Machine-learning estimates, not calculations

compound & method & remark & work of separation [J m⁻²] \\
\hline
Cu₂SiS₃ (010) (Cc) with a CsBr (100) (Pm3̄m) overlayer & estimated r2SCAN+rVV10 & - & 0.3 \\
LiTl (110) (Pm3̄m) with a Nb₃Pt (110) (Pm3̄n) overlayer & estimated r2SCAN+rVV10 & - & 2.46 \\
Pnma Ru2Si(010) on Fm-3m MnS(100) & estimated r2SCAN+rVV10 & this method failed a lab check: work of separation & 1.76 \\
Cs (100) (Im3̄m) with a ScAs (100) (Fm3̄m) overlayer & estimated r2SCAN+rVV10 & - & 0.64 \\
PdHg (110) (P4/mmm) with a ThNi₂ (101̄0) (P6/mmm) overlayer & estimated r2SCAN+rVV10 & - & 2.77 \\
Pd₂Ge (101̄0) (P6̄2m) with an Y₃Ge₅ (010) (Fdd2) overlayer & estimated r2SCAN+rVV10 & - & 2.48 \\
P-3m1 HfTe2(0001) on Pmmn Cu3Al(100) & estimated r2SCAN+rVV10 & - & 0.77 \\
Ni₃Sn₄ (001) (C2/m) with a TiAl (110) (P4/mmm) overlayer & estimated r2SCAN+rVV10 & - & 3.17 \\
Cmcm TaB(001) on I4/mmm Gd2BiO2(101) & estimated r2SCAN+rVV10 & - & 2.3 \\
Cr (110)/TiSi (110) stack & estimated r2SCAN+rVV10 & this method has passed no lab check, and failed one on pairs that react & 3.57 \\
I4/mmm Sr4As2O(101) on F-43m CdTe(100) & estimated r2SCAN+rVV10 & - & 0.86 \\
Fm-3m Pd(111) on Fm-3m PbSe(111) & estimated r2SCAN+rVV10 & this method failed a lab check: work of separation & 1.4 \\
Ag₂O (100) (Pn3̄m) with a W₅Si₃ (100) (I4/mcm) overlayer & estimated r2SCAN+rVV10 & this method failed a lab check: work of separation & 3.49 \\
LaAlO₃ (110) (Pm3̄m) with a ScSi (111) (Cmcm) overlayer & estimated r2SCAN+rVV10 & this method failed a lab check: work of separation & 1.53 \\
MgSe₂ (100) (Pa3̄) with a ZrAl₃ (001) (I4/mmm) overlayer & estimated r2SCAN+rVV10 & this method failed a lab check: work of separation & 1.81 \\
SrHg (110) (Pm3̄m) with a Zr₅Si₃ (101̄0) (P6₃/mcm) overlayer & estimated r2SCAN+rVV10 & - & 2.08 \\
Te₃SeO₈ (001) (P1̄) with a Rh (111) (Fm3̄m) overlayer & estimated r2SCAN+rVV10 & this method failed a lab check: work of separation & 0.9 \\
Nd₂O₂Se (011̄1) (P3̄m1) with a SrZn₂As₂ (101̄1) (P3̄m1) overlayer & estimated r2SCAN+rVV10 & - & 0.83 \\
CuS₂ (110) (Pa3̄) with a Pt₂Si (100) (I4/mmm) overlayer & estimated r2SCAN+rVV10 & - & 1.51 \\
MnF₂ (100) (P4₂/mnm) with a ThN (100) (Fm3̄m) overlayer & estimated r2SCAN+rVV10 & this method failed a lab check: work of separation & 1.7 \\
TiC (100) (Fm3̄m) with a NbP (001) (I4₁md) overlayer & estimated r2SCAN+rVV10 & - & 3.19 \\
P4/mmm TiAl(001) on P-3m1 SrZn2P2(0001) & estimated r2SCAN+rVV10 & this method failed a lab check: work of separation & 2.77 \\
K (110)/TiO2-terminated BaTiO₃ (001) stack & estimated r2SCAN+rVV10 & this method failed a lab check: a work of adhesion's change between two substrates & 1.3 \\
Gd₂BiO₂ (001) (I4/mmm) with a HfN (100) (Fm3̄m) overlayer & estimated r2SCAN+rVV10 & - & 1.94 \\